According to ML-r²SCAN+rVV10 shifted to the HSE06 gap, trigonal KPaV₂O₈ in P-3m1, No. 164 has a birefringence at long wavelengths of 0.047. According to ML-r²SCAN shifted to the HSE06 gap, rhombohedral Si₃Pb(CO₃)₄ in R32, No. 155 has a birefringence at long wavelengths of 0.116. At the ML-r²SCAN+rVV10 shifted to the HSE06 gap level, monoclinic Ba₂Sr₂SiTeS in C2/c, No. 15 shows a birefringence at long wavelengths of 0.262. At the ML-r²SCAN+rVV10 shifted to the HSE06 gap level, rhombohedral SiAsSe₃ in R-3, No. 148 shows a birefringence at long wavelengths of 0.39. At the ML-r²SCAN+rVV10 shifted to the HSE06 gap level, orthorhombic PbGe₃Br₈ in Immm, No. 71 shows a birefringence at long wavelengths of 0.084. At the ML-r²SCAN+rVV10 shifted to the HSE06 gap level, monoclinic Y₂(BF₄)F₅ in P2₁/m, No. 11 shows a birefringence at long wavelengths of 0.0149. At the ML-r²SCAN shifted to the HSE06 gap level, Ga8SbAs7 in Pmn21 shows a birefringence at long wavelengths of 0.0171. At the ML-r²SCAN+U shifted to the HSE06 gap level, triclinic Tm₂Hf₂MgFeSb₂O₁₂ in P-1, No. 2 shows a birefringence at long wavelengths of 0.066. According to ML-r²SCAN+U shifted to the HSE06 gap, rhombohedral Mn₂NiWO₆ in R3, No. 146 has a birefringence at long wavelengths of 0.042. At the ML-r²SCAN+U shifted to the HSE06 gap level, orthorhombic Rb₂MoF₇ in Pmn2₁, No. 31 shows a birefringence at long wavelengths of 0.0173. At the ML-r²SCAN+rVV10 shifted to the HSE06 gap level, tetragonal CsCaI₂Cl in P4/mmm, No. 123 shows a birefringence at long wavelengths of 0.035. According to ML-r²SCAN shifted to the HSE06 gap, CuGaAl4O8 in Pbca has a birefringence at long wavelengths of 0.0177. At the ML-r²SCAN shifted to the HSE06 gap with spin–orbit coupling level, trigonal ordered K₁.₅Cs₀.₅SiO₃ in P-3, No. 147 shows a birefringence at long wavelengths of 0.0089. At the ML-r²SCAN+rVV10 shifted to the HSE06 gap level, monoclinic Tm(OH)₂F in P2₁/m, No. 11 shows a birefringence at long wavelengths of 0.039. According to ML-r²SCAN shifted to the HSE06 gap, monoclinic K₂Mg(NH₂)₄ in P2₁/c, No. 14 has a birefringence at long wavelengths of 0.0253. According to ML-r²SCAN shifted to the HSE06 gap, triclinic ZnRuO(AsO₄) in P-1, No. 2 has a birefringence at long wavelengths of 0.49. According to ML-r²SCAN+rVV10 shifted to the HSE06 gap, tetragonal TeS₂ in I-42d, No. 122 has a birefringence at long wavelengths of 0.43. At the ML-r²SCAN shifted to the HSE06 gap with spin–orbit coupling level, hexagonal ScHPo in P-6m2, No. 187 shows a birefringence at long wavelengths of 0.32. At the ML-r²SCAN+rVV10 shifted to the HSE06 gap level, monoclinic C₁₁H₁₄Nb₂O₂ in C2/c, No. 15 shows a birefringence at long wavelengths of 0.163. At the ML-r²SCAN+rVV10 shifted to the HSE06 gap level, C3H10I3NO3Ca in C2 shows a birefringence at long wavelengths of 0.081. According to ML-r²SCAN shifted to the HSE06 gap, trigonal CaTlRhF₆ in P312, No. 149 has a birefringence at long wavelengths of 0.0123. At the ML-r²SCAN+U shifted to the HSE06 gap level, monoclinic LiMoF₆ in C2/m, No. 12 shows a birefringence at long wavelengths of 0.0138. At the ML-r²SCAN+U shifted to the HSE06 gap level, monoclinic Li₄ScCr₃Si₄O₁₆ in P2, No. 3 shows a birefringence at long wavelengths of 0.030. According to ML-r²SCAN shifted to the HSE06 gap, orthorhombic MgIn₂Cl₄ in Pbam, No. 55 has a birefringence at long wavelengths of 0.090. At the ML-r²SCAN+rVV10 shifted to the HSE06 gap level, triclinic Sn₆H₁₀N₈O₅ in P-1, No. 2 shows a birefringence at long wavelengths of 0.065. At the ML-r²SCAN shifted to the HSE06 gap level, orthorhombic Rb₂Cu(CO₃)₂ in Fdd2, No. 43 shows a birefringence at long wavelengths of 0.158. According to ML-r²SCAN shifted to the HSE06 gap, monoclinic KGaPt₃O₈ in Cm, No. 8 has a birefringence at long wavelengths of 0.242. According to ML-r²SCAN+rVV10 shifted to the HSE06 gap, orthorhombic RbCdCl₃ in Cmc2₁, No. 36 has a birefringence at long wavelengths of 0.0187. According to ML-r²SCAN+rVV10 shifted to the HSE06 gap, monoclinic Ge₄H₄N₆O₂ in P2₁/c, No. 14 has a birefringence at long wavelengths of 0.055. At the ML-r²SCAN+U shifted to the HSE06 gap level, trigonal ZnHfTeO₆ in P-31c, No. 163 shows a birefringence at long wavelengths of 0.113. At the ML-r²SCAN+U shifted to the HSE06 gap level, HfTiSiO6 in P42nm shows a birefringence at long wavelengths of 0.106. At the ML-r²SCAN+U shifted to the HSE06 gap level, orthorhombic Rb₃WCl₈ in Cmc2₁, No. 36 shows a birefringence at long wavelengths of 0.043.